RbNa3Li4(O2)4 (space group P-3m1), (10-12) surface by ML-r²SCAN → ionization energy 2.8 eV
AgLi₂AsS₄(100) slab (space group I4̄) by ML-r2SCAN+rVV10 → ionization energy 6.0 eV
KNi₂ZrO₇As(0001) slab (space group R3̄) by ML-r2SCAN+U → ionization energy 4.6 eV
SrGaTe₅Rh(101̄1) slab (space group R3) by ML-r2SCAN+rVV10 → ionization energy 4.9 eV
Sr₆CaSnB₆O₁₈(112̄0) slab (space group R3̄) by ML-r²SCAN → ionization energy 4.0 eV
alpha-Cr₂BaO₇(100) slab by ML-r2SCAN+U+rVV10 → ionization energy 8.1 eV
AgZnGaTe3 (space group Cc), (31-1) surface by ML-r2SCAN+rVV10 → ionization energy 5.3 eV
HfMgO₃(0001) slab (space group R3̄) by ML-r2SCAN+rVV10 → ionization energy 6.1 eV
RuP₃O₉(010) slab (space group P1̄) by ML-r²SCAN → ionization energy 7.1 eV
CoBe₃Se₄(210) slab (space group P4̄3m) by ML-r2SCAN+rVV10 → ionization energy 5.7 eV
HgBa₇Te₇(001) slab (space group P4/nmm) by ML-r²SCAN → ionization energy 4.5 eV
ScLiO₂(100) slab (space group Cmce) by ML-r²SCAN → ionization energy 5.7 eV
SnIn₃MgN₅(100) slab (space group I4̄) by ML-r²SCAN → ionization energy 5.0 eV
Y15WO18(O2)7 (space group Cm), (021) surface by ML-r²SCAN → ionization energy 5.2 eV
TaSnO₄(001) slab (space group I4̄2m) by ML-r2SCAN+rVV10 → ionization energy 5.8 eV
Mn₂HfGe₃O₁₂(110) slab (space group F4̄3m) by ML-r²SCAN → ionization energy 7.4 eV
MgYNaF₆(112̄1) slab (space group P3) by ML-r²SCAN → ionization energy 8.7 eV
C₆H₁₁NO₄(041) slab (space group C2) by ML-r2SCAN+rVV10 → ionization energy 5.9 eV
C₁₀H₁₆N₂O₄(001) slab (space group C2/m) by ML-r²SCAN → ionization energy 5.4 eV
SnTi3O8 (space group Immm), (001) surface by ML-r²SCAN → ionization energy 7.6 eV
CoLiK₂H₆(0001) slab (space group R3̄m) by ML-r2SCAN+rVV10 → ionization energy 3.0 eV
CsAgMoS4 (space group I-4), (110) surface by ML-r2SCAN+rVV10 → ionization energy 5.5 eV
SnSr₃OSe₄(201) slab (space group Pca2₁) by ML-r²SCAN → ionization energy 4.8 eV
Ca₆Zr₇TcB₁₄O₄₂(100) slab (space group P1) by ML-r²SCAN → ionization energy 4.5 eV